Estimated by a model fitted to DFT

* R-3m Ba3V2O8(0001) on P4/nmm LaOF(100): estimated r2SCAN+rVV10 work of separation 0.71 J/m²
* cubic Nb3Ge(100)/bcc Na(100): estimated r2SCAN+rVV10 work of separation 1.28 J/m²
* cubic LaNi2(111)/cubic HoTe(100): estimated r2SCAN+rVV10 work of separation 1.53 J/m²
* cubic C(110)/wurtzite CuI(11-20): estimated r2SCAN+rVV10 work of separation 1.24 J/m²
* perovskite YScO3(100)/orthorhombic LaGaO3(001): estimated r2SCAN+rVV10 work of separation 3.03 J/m²
* hexagonal WC(10-11)/hexagonal AgCoO2(0001): estimated r2SCAN+rVV10 (remark: this method failed a lab check: work of separation) work of separation 2.3 J/m²
* Pm-3m MgAg(100) on F-43m InP(110): estimated r2SCAN+rVV10 (remark: this method failed a lab check: work of separation) work of separation 1.3 J/m²
* rhombohedral B13C2(0001)/cubic Ba2MgWO6(111): estimated r2SCAN+rVV10 (remark: this method failed a lab check: work of separation) work of separation 3.4 J/m²
* hexagonal AuSn(0001)/rhombohedral Bi2Se3(0001): estimated r2SCAN+rVV10 (remark: this method failed a lab check: work of separation) work of separation 0.62 J/m²
* fluorite-type NiSi2(111)/hexagonal Zr(10-10): estimated r2SCAN+rVV10 work of separation 3.65 J/m²
* Pm-3m HfRu(100) on Fm-3m Pt(100): estimated r2SCAN+rVV10 work of separation 6.59 J/m²
* P63/mmc Ti(0001) on Fd-3m ZnFe2O4(111): estimated r2SCAN+rVV10 (remark: this method failed a lab check: work of separation) work of separation 4.3 J/m²
* orthorhombic NiSi(001)/C15 MgCu2(100): estimated r2SCAN+rVV10 work of separation 3.37 J/m²
* Pm-3m BaZrO3(100) on I4/mcm Ba3TiS5(001): estimated r2SCAN+rVV10 work of separation 0.95 J/m²
* rhombohedral LaCuO2(01-12)/chalcopyrite MgGeAs2(100): estimated r2SCAN+rVV10 work of separation 1.06 J/m²
* tetragonal NbTe4(100)/orthorhombic KAs(001): estimated r2SCAN+rVV10 (remark: this method failed a lab check: work of separation) work of separation 0.6 J/m²